ML estimates for possibly hypothetical materials

We ran ML-r²SCAN on HoReIn intermetallic (space group P-62m) and found that its elastic constant C12 is 91 GPa.
We ran ML-r²SCAN on PtFe15 (space group Pm-3m) and found that its elastic constant C12 is 155 GPa.
When Ga3VO6 (space group Ama2) is calculated with ML-r²SCAN+U, the elastic constant C12 is 143 GPa.
We ran ML-r²SCAN+rVV10 on Be₆H₁₃ClN₂ (space group Cmc2₁) and found that its elastic constant C12 is 14 GPa.
We ran ML-r²SCAN on Y₂AgB₁₀ (yttrium silver boride) (space group Pbam) and found that its elastic constant C12 is 104 GPa.
We ran ML-r²SCAN on Co₂Zn₂Ge (cobalt zinc germanide) (space group P-3m1) and found that its elastic constant C12 is 99 GPa.
We ran ML-r²SCAN on Hf₃Mn intermetallic (space group P4/mmm) and found that its elastic constant C12 is 57 GPa.
When Mg₃Sc₃Ni₂Ge₄Ir₄ (space group R3m) is calculated with ML-r²SCAN, the elastic constant C12 is 108 GPa.
When Li₂Ti₉Fe₃Cu₂O₂₈ (space group P-1) is calculated with ML-r²SCAN+U, the elastic constant C12 is 95 GPa.
We ran ML-r²SCAN on Ag₅SF₄ (space group I4/m) and found that its elastic constant C12 is 72 GPa.
When KCs₂(OH)₃ (space group P2₁/m) is calculated with ML-r²SCAN+rVV10, the elastic constant C12 is 16 GPa.
We ran ML-r²SCAN on La₄Y₁₁Te₂₂ (lanthanum yttrium telluride) (space group C2/m) and found that its elastic constant C12 is 29 GPa.
We ran ML-r²SCAN on Hf3Ti5Al7Ge2 (space group I4/mmm) and found that its elastic constant C12 is 89 GPa.
We ran ML-r²SCAN on Li₂TcCuC (lithium technetium copper carbide) (space group P4/mmm) and found that its elastic constant C12 is 34 GPa.
When K6MgZn6Te3Se7 (space group C2/c) is calculated with ML-r²SCAN+rVV10, the elastic constant C12 is 21 GPa.
We ran ML-r²SCAN on Y₃AlGe₃ (yttrium aluminum germanide) (space group Imm2) and found that its elastic constant C12 is 61 GPa.
When K₃HoSi₃O₉ (space group Pmn2₁) is calculated with ML-r²SCAN, the elastic constant C12 is 36 GPa.
When Sr₅Ca₃Mn₃Ti₅O₂₄ (space group P1) is calculated with ML-r²SCAN+U, the elastic constant C12 is 105 GPa.
We ran ML-r²SCAN+rVV10 on Li3P3Ir3Se13O3 (space group P-1) and found that its elastic constant C12 is 18 GPa.
We ran ML-r²SCAN on Y₂Mg₃Al₂Co₂ intermetallic (space group P4/nmm) and found that its elastic constant C12 is 35 GPa.
We ran ML-r²SCAN+rVV10 on C12H20Si2 (space group C2221) and found that its elastic constant C12 is 6 GPa.
We ran ML-r²SCAN on YRh₂Ge₂ (yttrium rhodium germanide) (space group I4/mmm) and found that its elastic constant C12 is 113 GPa.
We ran ML-r²SCAN+rVV10 on YTeF (space group P-6m2) and found that its elastic constant C12 is 59 GPa.
When RuAsSe (space group Pca2₁) is calculated with ML-r²SCAN, the elastic constant C12 is 65 GPa.
We ran ML-r²SCAN on Zr₈Os₃Zn intermetallic (space group P4/mmm) and found that its elastic constant C12 is 90 GPa.
We ran ML-r²SCAN on YLuCu₂As₄ (yttrium lutetium copper arsenide) (space group P4mm) and found that its elastic constant C12 is 68 GPa.
We ran ML-r²SCAN on Ca4Ti5AlNi6Au2 (space group Cmm2) and found that its elastic constant C12 is 66 GPa.
We ran ML-r²SCAN on La₂FeIrAl₄ intermetallic (space group Amm2) and found that its elastic constant C12 is 74 GPa.
When Sc4Be5C8O5 (space group P63/mmc) is calculated with ML-r²SCAN, the elastic constant C12 is 118 GPa.
When Nb₂Mg₅ intermetallic (space group P4/mbm) is calculated with ML-r²SCAN, the elastic constant C12 is 32 GPa.
When Cr₆Ga₈CoBi₅Sb₂ (space group Pmn2₁) is calculated with ML-r²SCAN+rVV10, the elastic constant C12 is 36 GPa.
We ran ML-r²SCAN+rVV10 on Ce₃Au₃Bi₄ intermetallic (space group I-43d) and found that its elastic constant C12 is 48 GPa.